Estimated by a model fitted to DFT

TmTl(111) deposited on ZrB12(111) by ML-predicted r2SCAN+rVV10 -> work of separation 3.4 J m⁻²
Tl(0001) on NbN(001) (rock salt structure) by ML-predicted r2SCAN+rVV10 (remark: this method has passed no lab check, and failed one on pairs that react) -> work of separation 1 J m⁻²
ZnGeO3(0001) deposited on ε-GaSe(0001) by ML-predicted r2SCAN+rVV10 -> work of separation 0.4 J m⁻²
NdPt2(100) deposited on Nb(100) by ML-predicted r2SCAN+rVV10 -> work of separation 4.1 J m⁻²
Mg(10-11) deposited on Tb(10-10) by ML-predicted r2SCAN+rVV10 -> work of separation 1.8 J m⁻²
Fe3Si(110) deposited on Ta2B(101) by ML-predicted r2SCAN+rVV10 -> work of separation 4.8 J m⁻²
TiN(100) deposited on OsP2(010) by ML-predicted r2SCAN+rVV10 (remark: this method failed a lab check: work of separation) -> work of separation 1.7 J m⁻²
HfS3(001) deposited on tetragonal HfO2(001) by ML-predicted r2SCAN+rVV10 -> work of separation 0.4 J m⁻²
bcc W(110) deposited on SiO2(101) [I-42d] by ML-predicted r2SCAN+rVV10 (remark: this method failed a lab check: work of separation) -> work of separation 2.5 J m⁻²
BaNb4O6(001) deposited on BiSe2(100) by ML-predicted r2SCAN+rVV10 (remark: this method failed a lab check: work of separation) -> work of separation 1.1 J m⁻²
LaTe(100) deposited on Mg2Sn(110) by ML-predicted r2SCAN+rVV10 (remark: this method failed a lab check: work of separation) -> work of separation 1 J m⁻²
BaMg2Sb2(0001) deposited on trigonal SiO2(10-10) by ML-predicted r2SCAN+rVV10 -> work of separation 2 J m⁻²
AlN(11-20) deposited on Li3N(10-10) by ML-predicted r2SCAN+rVV10 -> work of separation 1.5 J m⁻²
I-4 Ni3P(110) on Imm2 Cu2SnTe3(010) by ML-predicted r2SCAN+rVV10 -> work of separation 1.3 J m⁻²
BaSnO3(110) deposited on FeSe2(101) by ML-predicted r2SCAN+rVV10 -> work of separation 1 J m⁻²
PdAs2(111) deposited on Na2Se(111) by ML-predicted r2SCAN+rVV10 (remark: this method failed a lab check: work of separation) -> work of separation 0.6 J m⁻²